Output of a DFT surrogate for materials that may not exist.

Calculations on SrSc₂Te₂S₂ [R3̄c] with ML-r²SCAN and r²SCAN+rVV10 yield a static dielectric constant of 17.8.
With ML-evGW0, we obtain for Na₂MgZnP₂ [P4̄m2] a predicted band gap of 2.44 eV.
With ML-DFT-r2SCAN, we obtain for Gd₂₄Tl₇AgS₂₄ [P6̄m2] a formation energy of -1.90 eV per atom.
Calculations on Ra₃Si₆MoO₁₈ [C2/c] with ML-DFT-HSE06 yield an electronic permittivity of 2.71.